These calculated values have been blurred a little, so none is exact

Ca atom at an interstitial site in the +2 charge state in Al2O3 in C2/m (θ-phase) was studied in approximate r2SCAN, where its energy barrier for diffusion (excluding formation) (along [0 1 0]) equals 0.74 eV.

Within approximate HSE06, F on O's site next to Lu on Hf's site in monoclinic HfO2 is found to have a binding energy of the +1 complex of 0.38 eV.

Ti at a Si site next to an extra, interstitial O atom in 4H-SiC in P63mc was studied in approximate HSE06, where its +1/0 thermodynamic level (from VBM) equals 0 eV.